Estimated by a model fitted to DFT

Calculations on a complex of F on the O site and Ni replacing an Al atom in corundum (Al2O3) with surrogate HSE06 (remark: shallow levels aren't counted) yield a +1/0 level relative to the VBM of 1.43 eV.